Estimates, from a fitted model

Columns: ML-estimated band gap [electronvolts]; ML-estimated thermal conductivity k [W/(cm K)]
zinc antimonide (ZnSb₂) = 0.62, 0.0401
Na3BAs2 = 1.90, 0.0224
Ga₂SnGeSe₆ = 1.74, 0.0098
cadmium magnesium telluride (CdMgTe₂) = 2.37, 0.0253
K₃Ga₃Sn₇B₆S₂₉ = 2.62, 0.0102
K₁.₉₂Na₀.₀₈SnAs₂S₆ = 1.93, 0.0098
Ir2.85In0.15S8 = 1.35, 0.083
CoNa₂O₈S₂ = 4.05, 0.0245
Sm2Ti0.1Hf0.9S5 = 1.44, 0.0119
Ca₃Al₂As₀.₂₄P₃.₇₆ = 1.91, 0.0254
NiSiTe3 = 0.38, 0.0176
CsBeSbSe₃ = 1.93, 0.0067
H₄₂N₄₀ = 5.58, 0.0463
Cu2GeSe2.17S0.83 = 1.13, 0.0130
aluminum indium bromide (Al₀.₅In₀.₅Br₃) = 3.70, 0.0075
ZnGe₂Te₃ = 0.77, 0.0137
Cu0.87Al1.13Se1.9 = 2.65, 0.0283
Zn3P2O0.16S7.84 = 3.10, 0.0186
CrPSe₂.₈S₀.₂ = 0.98, 0.0259
Bi0.43Sb1.57Te2S = 0.33, 0.0076
rubidium holmium iron oxide (RbHoFe₂O₅) = 1.87, 0.0375
K₁.₂₅Bi₇.₂₅Pb₃.₁₅Sn₀.₃₅Se₁₅ = 0.49, 0.0060
Li₃Ga₃Ge₇Se₂₀ = 2.49, 0.0108
barium gallium mercury telluride (BaGa₂Hg₄Te₈) = 0.99, 0.00401